Wherever a method is named below, the value is a machine-learned estimate of what it would give, not a calculation or measurement. Some random noise has been added.

Our ML-estimated HSE06 estimate of the binding energy for interstitial Al next to B substituting for Ga in β-Ga2O3 (remark: all defects neutral) is 2.31 eV.
ML-estimated HSE06 | a pair of adjacent defects in monolayer MoSe2 comprising C at a site normally held by Se and one Bi atom in place of a host Se atom | neutral-pair binding energy | 0.4 eV
Within ML-estimated HSE06, the pairwise binding energy for a single Sc vacancy and a single Br atom replacing O on neighbouring sites in Sc2O3 (Ia-3) (remark: all defects neutral) comes to about 6.56 eV.
Here the binding energy (separated minus paired, all defects neutral) for one Ag atom in place of a host Ga atom adjacent to S at an interstitial site in zinc-blende GaP is given by ML-estimated HSE06 as about 0.6 eV.
In the case of bulk 2H-MoS2 with an interstitial Ta atom sitting right next to the Sr_Mo substitutional defect, the binding energy (drop in energy from two distant neutral defects to one neutral pair) from ML-estimated HSE06 is 2.24 eV.
Based on ML-estimated HSE06, the binding energy (drop in energy from two distant neutral defects to one neutral pair) for the V_Se defect next to As occupying one Se site in ZnSe (F-43m) is estimated at 2.56 eV.
